Surrogate-model predictions

## Fm-3m YSb(100) on Fm-3m Pb(100)
ML-r2SCAN+rVV10 results
ideal work of separation: 0.71 J m-2

## Fm-3m Cs2TeBr6(100) on R-3m NaYS2(10-14)
ML-r2SCAN+rVV10 results
ideal work of separation: 0.2 J m-2